Surrogate-model predictions

Compound, Method, Remark, Result
K(110) on Al-ended LiAlO2(101) (γ-LiAlO2 structure), surrogate r2SCAN+rVV10, this method failed a lab check: a work of adhesion's change between two substrates, interfacial cleavage energy 0.9 J/m2
dinickel silicide (100) on dimolybdenum carbide (101), surrogate r2SCAN+rVV10, -, work of separation (WoS) 4.5 J/m2
interface between CuAu(101) and rutile-type germanium dioxide (101), surrogate r2SCAN+rVV10, this method failed a lab check: a work of adhesion's change between two substrates, interfacial cleavage energy 1.04 J/m2
R-3m PtTe(0001) on Fm-3m NaH(100), surrogate r2SCAN+rVV10, this method failed a lab check: work of separation, work of separation (WoS) 0.43 J/m2
R-3m Y2C(10-14) on C2/c SrSiO3(100), surrogate r2SCAN+rVV10, this method failed a lab check: work of separation, work of separation (WoS) 1.05 J/m2
silver(100) on lithium antimonide (110), surrogate r2SCAN+rVV10, this method failed a lab check: work of separation, work of separation (WoS) 1.27 J/m2
beryllium sulfide (111)A on cuprous chromite (1-102), surrogate r2SCAN+rVV10, -, work of separation (WoS) 0.89 J/m2
Mo3Ge(110) on calcium chromate (101), surrogate r2SCAN+rVV10, this method failed a lab check: work of separation, work of separation (WoS) 2.33 J/m2